SrFe3(As2O7)2 in No. 14
functional: ML-r2SCAN+U
net magnetization: 0.00 μB per atom

Pd5GaSe in No. 123
functional: ML-DFT (r2SCAN)
net magnetization: 0.00 μB per atom

Li6MnF12 in No. 148
functional: ML-r2SCAN+U
net magnetization: 0.12 μB per atom

MnVO4·H2O in C2/c
functional: ML-r2SCAN+U
net magnetization: 0.00 μB per atom